A fitted model's guesses for materials that may not exist (not first-principles results).

With ML-r2SCAN+rVV10, we obtain for Nb2S6Sc (space group C2/m, no. 12) an elastic constant (C11) of 48 GPa.
Calculations on B3Ca4O13Sc3 (space group C2/m, no. 12) with ML-DFT (r2SCAN) yield an elastic constant (C11) of 246 GPa.
Calculations on Gd2Mo4O15 (space group P21/c) with ML-DFT (r2SCAN) yield an elastic constant (C11) of 87 GPa.
With ML-DFT (r2SCAN), we obtain for CaRh2Sr2 (space group P4/mbm, no. 127) an elastic constant (C11) of 76 GPa.